A fitted model's guesses for known or invented materials (not simulated directly).

largely disordered CaTi/HfSiO₄ by ML-r²SCAN (remark: a learned potential made the glass) → work of separation W_sep without relaxation 3.40 J m⁻²
crystalline N/HfO₂ by ML-r²SCAN (remark: a learned potential made the glass) → work of separation W_sep without relaxation 1.85 J m⁻²
Zn3Sb on amorphous SiO2 by ML-r²SCAN (remark: a learned potential made the glass) → work of separation W_sep without relaxation 0.16 J m⁻²
TiBi/SiO₂ by ML-r²SCAN (remark: a learned potential made the glass) → work of separation W_sep without relaxation 0.10 J m⁻²
largely disordered Cd₃Al/ZrO₂ by ML-r²SCAN (remark: a learned potential made the glass) → work of separation W_sep without relaxation 1.29 J m⁻²
MoTa/HfO₂ by ML-r²SCAN (remark: a learned potential made the glass) → work of separation W_sep without relaxation 3.02 J m⁻²
crystalline TcW/HfSiO₄, with 2 O/nm² at the interface by ML-r²SCAN (remark: a learned potential made the glass) → work of separation W_sep without relaxation 1.60 J m⁻²
crystalline Ta₃Ir/Al₂O₃ by ML-r²SCAN (remark: a learned potential made the glass) → work of separation W_sep without relaxation 3.21 J m⁻²
Cr₃Lu/SiO₂ by ML-r²SCAN (remark: a learned potential made the glass) → work of separation W_sep without relaxation 2.42 J m⁻²
crystalline W3Lu on amorphous HfO2 with 2 O/nm² between them by ML-r²SCAN (remark: a learned potential made the glass) → work of separation W_sep without relaxation 3.78 J m⁻²
crystalline Zr₃WC₄/Al₂O₃ by ML-r²SCAN (remark: a learned potential made the glass) → work of separation W_sep without relaxation 1.38 J m⁻²
V3Ag on amorphous ZrO2 by ML-r²SCAN (remark: a learned potential made the glass) → work of separation W_sep without relaxation 2.04 J m⁻²
Mg₃Au/ZrO₂, with 7 O/nm² at the interface by ML-r²SCAN (remark: a learned potential made the glass) → work of separation W_sep without relaxation 3.65 J m⁻²
Zr₃Sr/HfSiO₄ by ML-r²SCAN (remark: a learned potential made the glass) → work of separation W_sep without relaxation 2.37 J m⁻²
Co3Nb on amorphous HfSiO4 by ML-r²SCAN (remark: a learned potential made the glass) → work of separation W_sep without relaxation 1.57 J m⁻²
crystalline WAlN2 on amorphous HfSiO4 by ML-r²SCAN (remark: a learned potential made the glass) → work of separation W_sep without relaxation 1.87 J m⁻²
crystalline Zr₃AlC₄/Al₂O₃ by ML-r²SCAN (remark: a learned potential made the glass) → work of separation W_sep without relaxation 2.93 J m⁻²
Re₃Sc/Al₂O₃ by ML-r²SCAN (remark: a learned potential made the glass) → work of separation W_sep without relaxation 3.21 J m⁻²
crystalline V3ZrN4 on amorphous Al2O3 by ML-r²SCAN (remark: a learned potential made the glass) → work of separation W_sep without relaxation 1.37 J m⁻²
LaNb/HfO₂, with 7 O/nm² at the interface by ML-r²SCAN (remark: a learned potential made the glass) → work of separation W_sep without relaxation 3.15 J m⁻²
crystalline Nb3Al on amorphous HfO2 by ML-r²SCAN (remark: a learned potential made the glass) → work of separation W_sep without relaxation 2.79 J m⁻²
crystalline Ca3MoN4 on amorphous Al2O3 with 2 O/nm² between them by ML-r²SCAN (remark: a learned potential made the glass) → work of separation W_sep without relaxation 2.76 J m⁻²
crystalline W₃Cr/Al₂O₃ by ML-r²SCAN (remark: a learned potential made the glass) → work of separation W_sep without relaxation 2.43 J m⁻²
Tc₃Si/Al₂O₃ by ML-r²SCAN (remark: a learned potential made the glass) → work of separation W_sep without relaxation 1.55 J m⁻²
Re₃La/HfO₂ by ML-r²SCAN (remark: a learned potential made the glass) → work of separation W_sep without relaxation 2.76 J m⁻²
Pt₃W/ZrO₂ by ML-r²SCAN (remark: a learned potential made the glass) → work of separation W_sep without relaxation 1.92 J m⁻²
PdW/HfO₂ by ML-r²SCAN (remark: a learned potential made the glass) → work of separation W_sep without relaxation 1.56 J m⁻²
Os₃Lu/Al₂O₃ by ML-r²SCAN (remark: a learned potential made the glass) → work of separation W_sep without relaxation 2.70 J m⁻²
crystalline AgNbN2 on amorphous Al2O3 with 2 O/nm² between them by ML-r²SCAN (remark: a learned potential made the glass) → work of separation W_sep without relaxation 2.50 J m⁻²
Pt3Tl on amorphous SiO2 by ML-r²SCAN (remark: a learned potential made the glass) → work of separation W_sep without relaxation 0.17 J m⁻²
Ru₃Pt/HfO₂, with 2 O/nm² at the interface by ML-r²SCAN (remark: a learned potential made the glass) → work of separation W_sep without relaxation 2.04 J m⁻²
Lu₃Si/HfSiO₄ by ML-r²SCAN (remark: a learned potential made the glass) → work of separation W_sep without relaxation 3.07 J m⁻²